Estimated by a model fitted to DFT

La(0001) [P6₃/mmc] on a Pd(111) [Fm3̄m] substrate; surrogate r²SCAN+rVV10; work of separation W_sep 4.31 J/m²
ZrNi₃(0001) [P6₃/mmc] on a Li₂Te(111) [Fm3̄m] substrate; surrogate r²SCAN+rVV10 (remark: this method failed a lab check: work of separation); work of separation W_sep 1.06 J/m²
P63/mmc MnAs(10-10) on Pnma FeB(110); surrogate r²SCAN+rVV10; work of separation W_sep 2.14 J/m²
Tc(101̄0) [P6₃/mmc] on a BeO(112̄0) [P6₃mc] substrate; surrogate r²SCAN+rVV10 (remark: this method failed a lab check: work of separation); work of separation W_sep 0.92 J/m²
C(0001) [P6₃/mmc] on a WC(112̄0) [P6̄m2] substrate; surrogate r²SCAN+rVV10; work of separation W_sep 0.86 J/m²
CoAl₂O₄(111) [Fd3̄m] on an InGaN₂(010) [Pmc2₁] [wurtzite (10-10)] substrate; surrogate r²SCAN+rVV10; work of separation W_sep 1.69 J/m²
CoGa(110) [Pm3̄m] on a Ba₃As₁₄(010) [P2₁/c] substrate; surrogate r²SCAN+rVV10 (remark: this method failed a lab check: work of separation); work of separation W_sep 1.34 J/m²
Ta₂Se(001) [P4/nmm] on a Ni₃Si(100) [Pm3̄m] substrate; surrogate r²SCAN+rVV10; work of separation W_sep 1.95 J/m²
YI₃(0001) [R3̄] on a LiO(101̄0) [P6₃/mmc] substrate; surrogate r²SCAN+rVV10; work of separation W_sep 0.2 J/m²
Pd₃Sn(111) [Pm3̄m] on a Zr₃Al₃C₅(0001) [P6₃/mmc] substrate; surrogate r²SCAN+rVV10; work of separation W_sep 3.07 J/m²
Pa(110) [I4/mmm] on a FePd(101) [P4/mmm] substrate; surrogate r²SCAN+rVV10; work of separation W_sep 3.95 J/m²
R-3 ZnPdF6(0001) on P3121 Se(10-10); surrogate r²SCAN+rVV10; work of separation W_sep 0.52 J/m²